| compound | space group | theory | valence-band spin-splitting strength α$_v$ [eV Å] |
|---|---|---|---|
| orthorhombic BaLaAuTe$_2$S | Cmcm, no. 63 | ML-r2SCAN with spin–orbit coupling | 0.000 |
| C6F4Ba2N4 | P21/c | ML-r2SCAN with spin–orbit coupling | 0.000 |
| triclinic Ga$_2$U$_3$O$_8$(TeO$_3$)$_2$ | P$\bar{1}$, no. 2 | ML-r2SCAN with spin–orbit coupling | 0.000 |
| monoclinic KNaAgCl$_3$ | P2$_1$/m, no. 11 | ML-r2SCAN with spin–orbit coupling | 0.000 |
| Na4La2Ni2Se3O18 | R-3 | ML-r2SCAN with spin–orbit coupling | 0.000 |
| NaZnScBr6 | P-31c | ML-r2SCAN with spin–orbit coupling | 0.000 |
| trigonal NaSrCuF$_6$ | P312, no. 149 | ML-r2SCAN with spin–orbit coupling | 0.078 |
| Rb3Ac2BiTe6 | C2/m | ML-r2SCAN with spin–orbit coupling | 0.000 |
| trigonal Zn$_5$O$_4$(OH)$_2$ | P$\bar{3}$m1, no. 164 | ML-r2SCAN with spin–orbit coupling | 0.000 |
| triclinic C$_{16}$H$_{14}$Br$_2$Mo$_2$N$_6$O$_5$ | P$\bar{1}$, no. 2 | ML-r2SCAN with spin–orbit coupling | 0.000 |
| Na2LiRhH4 | Cmcm | ML-r2SCAN with spin–orbit coupling | 0.000 |
| orthorhombic YRhS$_3$ | Pnma, no. 62 | ML-r2SCAN with spin–orbit coupling | 0.000 |
| orthorhombic Mg$_2$CdHg$_2$Se$_5$ | Imm2, no. 44 | ML-r2SCAN with spin–orbit coupling | 0.173 |
| Cs2AgGdCl6 | Fm-3m | ML-r2SCAN with spin–orbit coupling | 0.000 |
| monoclinic K$_2$OsO$_2$F$_4$ | C2/m, no. 12 | ML-r2SCAN with spin–orbit coupling | 0.000 |
| rhombohedral CsTlO$_2$ | R$\bar{3}$m, no. 166 | ML-r2SCAN with spin–orbit coupling | 0.000 |
| tetragonal CsK$_3$Se$_2$ | P$\bar{4}$m2, no. 115 | ML-r2SCAN with spin–orbit coupling | 0.072 |
| monoclinic YZn$_6$BiO$_6$F$_{10}$ | C2/c, no. 15 | ML-r2SCAN with spin–orbit coupling | 0.000 |
| orthorhombic Rb$_2$Pt$_3$Se$_4$ | Imm2, no. 44 | ML-r2SCAN with spin–orbit coupling | 0.113 |
| triclinic C$_{16}$H$_{15}$BrCl$_3$VO$_2$ | P$\bar{1}$, no. 2 | ML-r2SCAN with spin–orbit coupling | 0.000 |
| trigonal Sm$_8$Al$_8$S$_7$OF$_{32}$ | P321, no. 150 | ML-r2SCAN with spin–orbit coupling | 0.065 |
| BiSc2GaS6 | C2/m | ML-r2SCAN with spin–orbit coupling | 0.000 |
| Ni3NF3 | Pm-3m | ML-r2SCAN with spin–orbit coupling | 0.000 |
| orthorhombic RhAsTe | Pbcn, no. 60 | ML-r2SCAN with spin–orbit coupling | 0.000 |